| crystal | space group | case | method | remark | result |
|---|---|---|---|---|---|
| hexagonal GaNi₂Al₉ | P6/mmm, no. 191 | V_Ga⁰ defect, Ga-rich chemical potentials | ML-r²SCAN | - | formation energy 0.18 eV |
| LaVFe11 | Imm2 | (001) surface | ML-r²SCAN | - | surface energy 1.98 J/m² |
| interface of AlₓGa₁₋ₓAs (x = 0.875) with ZnₓMg₁₋ₓSe (x = 0.8125) on GaAs(001) | - | - | ML-HSE06 + spin-orbit coupling | this method failed a lab check | hole barrier from the first layer into the second 0.68 eV |
| trigonal TlPbSbBr₆ | P312, no. 149 | - | ML-r²SCAN+rVV10 | - | hole mass 0.85 m_e |